Estimates for ideal, clean interfaces

| Crystal | Method | Remark | Interfacial work of separation [J/m²] |
|---|---|---|---|
| RbTmO2(0001) covered by Nb5Si3(101) | estimated r2SCAN+rVV10 | this method failed a lab check: work of separation | 0.47 |
| RbLaSe2(10-14) covered by Sc3InN(110) | estimated r2SCAN+rVV10 | this method failed a lab check: work of separation | 1 |
| SrSb2O6(10-11) covered by Ru2Si(010) | estimated r2SCAN+rVV10 | this method failed a lab check: work of separation | 1.76 |
| Cs2TeCl6(100) covered by CdO(100) | estimated r2SCAN+rVV10 | - | 0.22 |